Machine-learning estimates, not calculations

When the Ti-Zn pair (Ti_Al–Zn_Al) in theta-Al2O3 is calculated with ML-estimated HSE06 hybrid DFT (remark: shallow levels aren't counted), the transition level above valence band (-1/-2) is 6.34 eV. When the W-Na pair (W_Ga–Na_i) in GaN is calculated with surrogate HSE06 hybrid DFT (remark: shallow levels aren't counted), the transition level above valence band (+1/0) is 3 eV. We ran ML-predicted HSE06 hybrid DFT on the S-Ti pair (S_O–Ti_Hf) in ferroelectric orthorhombic HfO2 and found that its binding energy (positive if they attract) (Fermi level at the host's own trapped hole's level) is 0.78 eV. We ran ML-HSE06 hybrid DFT on F on O's site next to interstitial Na in MgO in Fm-3m and found that its binding energy (positive if they attract) (F_O(+1) + Na_i(+1) + 2 e⁻ → F_O–Na_i(0)) is 0.36 eV. When Al on Zr's site next to Ba on Zr's site in monoclinic ZrO2 in P21/c is calculated with surrogate HSE06 hybrid DFT, the binding energy (positive if they attract) (Al_Zr(0) + Ba_Zr(0) → Al_Zr–Ba_Zr(0)) is 1.89 eV. We ran ML-HSE06 hybrid DFT on Be on Al's site next to Ti on Al's site in zinc-blende AlAs in F-43m (remark: shallow levels aren't counted) and found that its transition level above valence band (0/-1) is 1.35 eV. We ran estimated r2SCAN meta-GGA on F migration by the interstitial mechanism in MoS2 in P63/mmc (bulk 2H, charge +1) and found that its migration barrier is 1.25 eV. We ran estimated HSE06 hybrid DFT on the Mo-Sb pair (Mo_Si–Sb_C) in 3C-SiC in F-43m and found that its binding energy (positive if they attract) (Mo_Si(0) + Sb_C(+1) → Mo_Si–Sb_C(+1)) is 0.45 eV. We ran surrogate HSE06 hybrid DFT on the Li-O pair (Li_Si–O_i) in β-Si3N4 (remark: shallow levels aren't counted) and found that its transition level above valence band (0/-1) is 1.17 eV. We ran ML-predicted HSE06 hybrid DFT on the Be-Ti pair (Be_Ga–Ti_Ga) in GaAs and found that its binding energy (positive if they attract) (Fermi level at the conduction band's bottom) is 0.02 eV. We ran ML-HSE06 hybrid DFT on Cl on N's site next to Sn on Al's site in wurtzite AlN in P63mc and found that its binding energy (positive if they attract) (Fermi level at the valence band's top) is -1.44 eV. We ran estimated HSE06 hybrid DFT on the Al-Be pair (Al_Y–Be_Y) in cubic Y2O3 and found that its binding energy (positive if they attract) (Al_Y(0) + Be_Y(-1) → Al_Y–Be_Y(-1)) is 0.39 eV. We ran surrogate HSE06 hybrid DFT on the N-Se pair (N_O–Se_O) in α-quartz SiO2 and found that its binding energy (positive if they attract) (N_O(0) + Se_O(0) → N_O–Se_O(0)) is 0.36 eV. When Pd on Si's site next to Te on Si's site in diamond cubic Si in Fd-3m is calculated with ML-predicted HSE06 hybrid DFT, the binding energy (positive if they attract) (Pd_Si(-1) + Te_Si(+1) → Pd_Si–Te_Si(0)) is 1.5 eV. We ran ML-HSE06 hybrid DFT on the Zr-Zr pair (Zr_Ga–Zr_Ga) in GaP and found that its binding energy (positive if they attract) (Zr_Ga(0) + Zr_Ga(0) → Zr_Ga–Zr_Ga(0)) is 0.66 eV. When the Sn-C pair (Sn_Ge–C_i) in Ge is calculated with estimated HSE06 hybrid DFT, the binding energy (positive if they attract) (between neutral defects) is 0.22 eV.